Machine-learning estimates, not calculations

| Formula | Symmetry | Case | Theory | Migration barrier [eV] |
|---|---|---|---|---|
| C | Fd-3m | Zr migration by the interstitial mechanism, diamond-cubic, charge +4 | ML-estimated HSE06 | 2.7 |
| 4H-SiC | P6$_3$mc | tungsten diffusing interstitially, +2 charge state | ML-estimated r2SCAN | 2.57 |
| ordered ferroelectric HfZrO$_4$ | Pc | argon diffusing interstitially, neutral | ML-estimated r2SCAN | 1.54 |
| rhombohedral LaAlO$_3$ | R$\bar{3}$c | silver diffusing interstitially, neutral | ML-predicted HSE06 | 1.13 |